Machine-learning estimates for materials that may not exist (not simulated directly):

orthorhombic TaMoB2 [Amm2, #38]
functional: ML-r2SCAN
volume-normalised absorption cross-section of a small spherical particle in water over 400–700 nm: 14.7 μm²/μm³

rhombohedral CoMn3V4 [R-3m, #166]
functional: ML-r2SCAN
rms band velocity at the Fermi level: 3.44 ×10⁵ m/s